Estimated by a model fitted to DFT

Formula  Functional  Work of separation [J/m²]
La2O3(01-11) (P-3m1) on RbTmS2(0001) (R-3m)  ML-estimated r2SCAN+rVV10  0.3